Approximate values: calculated results with some random noise added.

This section concerns Cu as an interstitial at the interface of AlAs on GaAs(001) (1.56×10¹⁴ per cm²), whose partition energy E_part (in AlAs − in GaAs) in approximate hybrid DFT (HSE06) is about -0.10 eV.
Modelling Fe in place of Al or In at the interface of In0.5Al0.5As on InP(001) (1.43×10¹⁴ per cm²) with approximate DFT (r2SCAN), one finds that the band offset shift (In₀.₅Al₀.₅As − InP) is about -0.02 eV.
Our approximate DFT (r2SCAN) estimate of the energy difference ΔE for Ga-site substitution in the first GaN atomic layer, measured from the main interface site for B in place of Ga or In at the interface of In0.25Ga0.75N on GaN(0001) (2.85×10¹⁴ per cm²) is about 0.6 eV.
For Ag hopping between interstitial positions in Ga₂O₃ (C2/m, No. 12, β-phase, +1 charge state), the upper-bound migration barrier for 3D percolation expected from approximate DFT (r2SCAN) is 2.38 eV.
At the approximate DFT (r2SCAN) level, the highest transition-state energy among solute hops for W migration by the vacancy mechanism in Rh (Fm-3m, fcc, on Rh's site, paired with a vacancy of Rh) is about 2.43 eV.
Evaluating the migration barrier within the (0 0 1) plane for Ag hopping between interstitial positions in La₂O₃ (P3̄m1, No. 164, hexagonal, +1 charge state) with approximate DFT (r2SCAN) gives about 0.9 eV.
Turning to TiSi₂ in contact with Ga₂AsSb (110) (remark: this method failed a lab check: a barrier's change between two contacts on one III–V crystal; this method failed a lab check: a barrier's change between two nitrides or other such compounds on Si or Ge), the approximate r2SCAN with HSE06 band edges Φ_Bp amounts to about 0.3 eV.
